Machine-learning estimates (not calculations):

O_{Be} in BaSrBeO3 (No. 14) was studied in ML-DD-RSH-CAM (remark: further charges may be stable), where its transition level above valence band (0/-1) equals 3.32 eV.
V_{S} in CuZn2InS4 (No. 121) was studied in ML-DD-RSH-CAM (remark: further charges may be stable), where its transition level above valence band (0/-1) equals 2.85 eV.
Ge_{As} in Ga3AlAs4 (No. 215) was studied in ML-r²SCAN+rVV10 with HSE06 band edges (remark: further charges may be stable), where its transition level above valence band (0/-1) equals 0.10 eV.
Within ML-r²SCAN with HSE06 band edges, v_{O} in P2O5 (No. 19) (remark: further charges may be stable) is found to have a transition level above valence band (0/-1) of 5.33 eV.
Within ML-r²SCAN with HSE06 band edges, Ga_{Ge} in CuAlGeS4 (No. 82) (remark: further charges may be stable) is found to have a transition level above valence band (0/-1) of 0.65 eV.
Sb_{Te} in SrSn3Te3S9 (No. 2) was studied in ML-HSE06 (remark: further charges may be stable), where its transition level above valence band (0/-1) equals 0.36 eV.
Within ML-HSE06, H_{i} in CuSCN (No. 160) (remark: further charges may be stable) is found to have a transition level above valence band (0/-1) of 1.03 eV.
N_{S} in HgTeS3 (No. 2) was studied in ML-HSE06 (remark: further charges may be stable), where its transition level above valence band (0/-1) equals 0.74 eV.
Cu_{Zn} in Mg3ZnO4 (No. 215) was studied in ML-DD-RSH-CAM (remark: further charges may be stable), where its transition level above valence band (0/-1) equals 5.46 eV.
F_{S} in Mg4Sc5In3S16 (No. 3) was studied in ML-r²SCAN with HSE06 band edges (remark: further charges may be stable), where its transition level above valence band (0/-1) equals 2.53 eV.
Within ML-r²SCAN with HSE06 band edges, Lu on Hf's site in HfV2O7 (Pa-3) (remark: further charges may be stable) is found to have a transition level above valence band (0/-1) of 1.02 eV.
Ag_{In} in Ag2InBiO4 (No. 164) was studied in ML-HSE06 (remark: further charges may be stable), where its transition level above valence band (0/-1) equals 0.67 eV.
Within ML-r²SCAN with HSE06 band edges, dysprosium replacing ruthenium in RuNb2O6 (P321, trigonal) (remark: further charges may be stable; 4f levels left out) is found to have a transition level above valence band (0/-1) of 1.70 eV.
Within ML-HSE06, v_{Ag} in AgSbS2 (No. 227) (remark: further charges may be stable) is found to have a transition level above valence band (0/-1) of 0.00 eV.
Within ML-DD-RSH-CAM, Nb on Ti's site in TiSn2S4 (P42/mbc) (remark: further charges may be stable) is found to have a transition level above valence band (0/-1) of 0.79 eV.
Te on F's site in RhF3 (R-3c) was studied in ML-HSE06 (remark: further charges may be stable), where its transition level above valence band (0/-1) equals 2.67 eV.